Estimates for ideal, clean interfaces

LuPd (100) [Pm3̄m]/Sr₃SiO (010) [Pnma] / estimated r2SCAN+rVV10 (remark: this method failed a lab check: work of separation) / work of separation: 1.45 J/m²
Cr₂AlC (0001) [P6₃/mmc]/W₅Si₃ (100) [I4/mcm] / estimated r2SCAN+rVV10 / work of separation: 3.79 J/m²
TmIn₃ (111) [Pm3̄m]/AuSn (101̄1) [P6₃/mmc] / estimated r2SCAN+rVV10 / work of separation: 1.73 J/m²
MgAl₂O₄ (110) [Fd3̄m]/CaZrO₃ (001) [Pnma] / estimated r2SCAN+rVV10 / work of separation: 2.51 J/m²
Pm-3m KMgH3(110) on Fd-3m ZnAl2O4(110) / estimated r2SCAN+rVV10 / work of separation: 2.19 J/m²
Mg (0001) [P6₃/mmc]/CrB₄ (001) [Pnnm] / estimated r2SCAN+rVV10 / work of separation: 2.4 J/m²
Yb (110) [Fm3̄m]/TiGe₂ (111) [Fddd] / estimated r2SCAN+rVV10 / work of separation: 2.25 J/m²
Gd₂BiO₂ (103) [I4/mmm]/NbN (101̄2) [P6̄m2] / estimated r2SCAN+rVV10 / work of separation: 2.73 J/m²
Pa (110) [I4/mmm]/LaGa₂ (0001) [P6/mmm] / estimated r2SCAN+rVV10 / work of separation: 2.94 J/m²
P6/mmm TiB2(10-11) on Pnma Fe3C(110) / estimated r2SCAN+rVV10 / work of separation: 4.28 J/m²
Zr₅Si₃ (0001) [P6₃/mcm]/Li₃Sb (111) [Fm3̄m] / estimated r2SCAN+rVV10 (remark: this method failed a lab check: work of separation) / work of separation: 1.6 J/m²
Fddd TiSi2(001) on Immm RbO(001) / estimated r2SCAN+rVV10 (remark: this method failed a lab check: work of separation) / work of separation: 0.36 J/m²
Mo (110) [Im3̄m]/HfSi (110) [Pnma] / estimated r2SCAN+rVV10 / work of separation: 4.02 J/m²
Au (001)/CaO (001) stack / estimated r2SCAN+rVV10 (remark: this method failed a lab check: a work of adhesion's change between two substrates) / work of separation: 0.91 J/m²
Cr₃C (011) [Pnma]/LaMg₃ (100) [Fm3̄m] / estimated r2SCAN+rVV10 / work of separation: 3.05 J/m²
SrIn₂O₄ (001) [Pnma]/CdTe (100) [F4̄3m] / estimated r2SCAN+rVV10 / work of separation: 0.66 J/m²
Ni₂Ge (101) [Pnma]/Ti₂N (111) [P4₂/mnm] / estimated r2SCAN+rVV10 / work of separation: 3.71 J/m²
La₂BiO₂ (101) [I4/mmm]/PaN (100) [Fm3̄m] / estimated r2SCAN+rVV10 / work of separation: 1.69 J/m²
Ni₃Se₂ (011̄2) [R32]/TiN (100) [Fm3̄m] / estimated r2SCAN+rVV10 / work of separation: 0.78 J/m²
Ni₃Si (111) [Pm3̄m]/Cu₃Al (001) [Pmmn] / estimated r2SCAN+rVV10 / work of separation: 3.86 J/m²
Mo₃Si (100) [Pm3̄n]/TiAl (101) [P4/mmm] / estimated r2SCAN+rVV10 / work of separation: 4.09 J/m²
ZnTe (111)A [F4̄3m]/Bi₂Te₃ (0001) [R3̄m] / estimated r2SCAN+rVV10 / work of separation: 0.35 J/m²
Sc (0001)/BaO-terminated BaTiO₃ (001) stack / estimated r2SCAN+rVV10 (remark: this method failed a lab check: a work of adhesion's change between two substrates) / work of separation: 1.35 J/m²
C2/m Ni3Sn4(100) on Fd-3m YNi2(100) / estimated r2SCAN+rVV10 / work of separation: 3.13 J/m²